Surrogate-model predictions

With ML-estimated r2SCAN+rVV10, we obtain for P6/mmm Li3N(10-10) on Pm-3m SrZrO3(100) a W_sep of 1.85 J/m². With ML-estimated r2SCAN+rVV10, we obtain for the ScGe(010)/VRh3(111) interface a W_sep of 3.35 J/m². With ML-estimated r2SCAN+rVV10, we obtain for P21/c MoO2(10-1) on R-3m KLaTe2(0001) (remark: this method failed a lab check: work of separation) a W_sep of 0.46 J/m². Calculations on Pbcn W2C(101) on C2/m Nb2Se(100) with ML-estimated r2SCAN+rVV10 yield a W_sep of 3.06 J/m². With ML-estimated r2SCAN+rVV10, we obtain for the SrCl2(110)/ScAlN2(110) [wurtzite (10-10)] interface a W_sep of 1.48 J/m². With ML-estimated r2SCAN+rVV10, we obtain for the Ru5Si3(100)/ZnCl2(110) interface (remark: this method failed a lab check: work of separation) a W_sep of 1.15 J/m². With ML-estimated r2SCAN+rVV10, we obtain for Cu(111) on ZnWO4(010) (wolframite structure) (remark: this method failed a lab check: a work of adhesion's change between two substrates) a W_sep of 0.75 J/m². Calculations on the YRh2(110)/PtSi(101) interface with ML-estimated r2SCAN+rVV10 yield a W_sep of 3.62 J/m². With ML-estimated r2SCAN+rVV10, we obtain for the Ru5Si3(010)/Sn(110) interface a W_sep of 2.86 J/m². With ML-estimated r2SCAN+rVV10, we obtain for the DyH2(111)/K(110) interface a W_sep of 0.49 J/m². With ML-estimated r2SCAN+rVV10, we obtain for the Ta3Al2C(110)/LaMg(100) interface a W_sep of 2.86 J/m². Calculations on the TiN(100)/ScSe(100) interface with ML-estimated r2SCAN+rVV10 yield a W_sep of 0.85 J/m². Calculations on the TbHg(110)/TiCoSb(110) interface with ML-estimated r2SCAN+rVV10 (remark: this method failed a lab check: work of separation) yield a W_sep of 2.44 J/m². With ML-estimated r2SCAN+rVV10, we obtain for the AgYTe2(100)/BaZnF4(010) interface a W_sep of 0.18 J/m². With ML-estimated r2SCAN+rVV10, we obtain for the LaZn(100)/TiB(001) interface a W_sep of 3.1 J/m². With ML-estimated r2SCAN+rVV10, we obtain for the AlB2-type YSi2(10-11)/AlN(11-20) interface (remark: this method failed a lab check: work of separation) a W_sep of 1.47 J/m². With ML-estimated r2SCAN+rVV10, we obtain for the Ba3SnO(100)/InNbO4(110) interface (remark: this method failed a lab check: work of separation) a W_sep of 2.47 J/m². Calculations on the Ti3Ge(110)/LaMg3(110) interface with ML-estimated r2SCAN+rVV10 yield a W_sep of 2.18 J/m². With ML-estimated r2SCAN+rVV10, we obtain for the AlP(110)/VS4(11-1) interface a W_sep of 0.26 J/m². With ML-estimated r2SCAN+rVV10, we obtain for the Pt2Ge3(001)/Cr3C(010) interface a W_sep of 4.19 J/m². Calculations on the Na(110)/Ni3Se2(10-11) interface with ML-estimated r2SCAN+rVV10 yield a W_sep of 1.12 J/m². With ML-estimated r2SCAN+rVV10, we obtain for the SrAg5(0001)/Rh(111) interface a W_sep of 3.02 J/m². With ML-estimated r2SCAN+rVV10, we obtain for the HfGe2(010)/TaNi3(001) interface a W_sep of 3.78 J/m². Calculations on the fcc Co(111)/AlTaO4(010) interface with ML-estimated r2SCAN+rVV10 (remark: this method failed a lab check: work of separation) yield a W_sep of 1.36 J/m².